Surrogate-model predictions

According to ML-estimated r2SCAN+rVV10, the cubic VIr₃(100)/orthorhombic CrB₄(101) interface has a work of separation of 5.53 J/m².

At the ML-estimated r2SCAN+rVV10 level, the cubic BaMoO₃(100)/cubic CuCl(110) interface (remark: this method failed a lab check: work of separation) shows a work of separation of 0.84 J/m².

At the ML-estimated r2SCAN+rVV10 level, the orthorhombic HfSi(210)/cubic Ar(100) interface (remark: this method failed a lab check: work of separation) shows a work of separation of 0.17 J/m².

At the ML-estimated r2SCAN+rVV10 level, the cubic TaC(100)/hexagonal Nb₃S₄(101̄0) interface shows a work of separation of 1.85 J/m².

At the ML-estimated r2SCAN+rVV10 level, P-6m2 TaN(10-10) on P-3m1 Ti2O(0001) shows a work of separation of 4.69 J/m².

According to ML-estimated r2SCAN+rVV10, the hexagonal YSi₂(112̄0)/trigonal Ac₂O₃(0001) interface (remark: this method failed a lab check: work of separation) has a work of separation of 1.48 J/m².

At the ML-estimated r2SCAN+rVV10 level, I4/mmm NbPd3(001) on I41/a BaWO4(112) (remark: this method failed a lab check: work of separation) shows a work of separation of 1.34 J/m².

At the ML-estimated r2SCAN+rVV10 level, the orthorhombic Ag₃Sn(021)/tetragonal YPO₄(110) interface (remark: this method failed a lab check: work of separation) shows a work of separation of 0.48 J/m².

At the ML-estimated r2SCAN+rVV10 level, the tetragonal CdZnTe₂(112) [zincblende (110)]/cubic CoSb₃(110) interface shows a work of separation of 0.83 J/m².

According to ML-estimated r2SCAN+rVV10, the cubic HoTe(100)/tetragonal PrOCl(001) interface (remark: this method failed a lab check: work of separation) has a work of separation of 0.3 J/m².

At the ML-estimated r2SCAN+rVV10 level, F-43m ZnTe(111)B on R-3 MnTiO3(0001) shows a work of separation of 0.78 J/m².

At the ML-estimated r2SCAN+rVV10 level, the hexagonal Hf₅Ge₃(101̄0)/cubic BP(110) interface (remark: this method failed a lab check: work of separation) shows a work of separation of 3.76 J/m².

According to ML-estimated r2SCAN+rVV10, Pm-3m CoAl(100) on F-43m InAs(110) (remark: this method failed a lab check: work of separation) has a work of separation of 3.07 J/m².

According to ML-estimated r2SCAN+rVV10, F-43m LuNiSb(100) on I4/mmm Ba2ZrO4(001) has a work of separation of 1.44 J/m².

At the ML-estimated r2SCAN+rVV10 level, F-43m ScNiSb(110) on I-42d CuInSe2(101) shows a work of separation of 1.31 J/m².

According to ML-estimated r2SCAN+rVV10, the orthorhombic SrCaSi(100)/hexagonal AlN(101̄0) interface has a work of separation of 1.61 J/m².

At the ML-estimated r2SCAN+rVV10 level, the hexagonal AuSn(101̄0)/cubic Mo(100) interface shows a work of separation of 3.22 J/m².

At the ML-estimated r2SCAN+rVV10 level, F-43m ZnS(100) on Fm-3m CeO2(110) shows a work of separation of 1.01 J/m².

According to ML-estimated r2SCAN+rVV10, the hexagonal Hf(0001)/orthorhombic TaB(001) interface has a work of separation of 4.88 J/m².

At the ML-estimated r2SCAN+rVV10 level, the tetragonal Zr₂Si(211)/rhombohedral Bi₂Se₃(0001) interface (remark: this method failed a lab check: work of separation) shows a work of separation of 1.85 J/m².

At the ML-estimated r2SCAN+rVV10 level, I4/mmm Gd2BiO2(001) on Fm-3m VN(100) shows a work of separation of 2.41 J/m².

At the ML-estimated r2SCAN+rVV10 level, the hexagonal Re(0001)/orthorhombic BaCu₂Se₂(001) interface (remark: this method failed a lab check: work of separation) shows a work of separation of 2.61 J/m².

According to ML-estimated r2SCAN+rVV10, the tetragonal Hf₃Ge(110)/monoclinic La₂Si₂O₇(011) interface (remark: this method failed a lab check: work of separation) has a work of separation of 1.78 J/m².

According to ML-estimated r2SCAN+rVV10, the tetragonal NaMgAs(101)/orthorhombic Sr₂In₂O₅(100) interface has a work of separation of 2.62 J/m².

According to ML-estimated r2SCAN+rVV10, the rhombohedral RbSmSe₂(0001)/rhombohedral CsICl₂(112̄0) interface has a work of separation of 0.3 J/m².

According to ML-estimated r2SCAN+rVV10, the cubic Ag(100)/orthorhombic BiCuS₂(001) interface (remark: this method failed a lab check: work of separation) has a work of separation of 0.95 J/m².

At the ML-estimated r2SCAN+rVV10 level, the tetragonal VNi₃(101)/hexagonal BeO(112̄0) interface (remark: this method failed a lab check: work of separation) shows a work of separation of 1.81 J/m².

At the ML-estimated r2SCAN+rVV10 level, P6/mmm ZrB2(11-20) on P63/mmc TaS2(0001) shows a work of separation of 1.49 J/m².

At the ML-estimated r2SCAN+rVV10 level, the tetragonal Hf₂Si(001)/cubic BP(110) interface (remark: this method failed a lab check: work of separation) shows a work of separation of 3.52 J/m².

At the ML-estimated r2SCAN+rVV10 level, the cubic Co₂MnSi(110)/cubic HfN(100) interface shows a work of separation of 2.82 J/m².

According to ML-estimated r2SCAN+rVV10, the orthorhombic Gd₃NbO₇(010)/cubic Cu₃VS₄(100) interface has a work of separation of 0.86 J/m².

At the ML-estimated r2SCAN+rVV10 level, the orthorhombic Ag₂BaSnSe₄(001)/tetragonal SrWO₄(101) interface shows a work of separation of 0.37 J/m².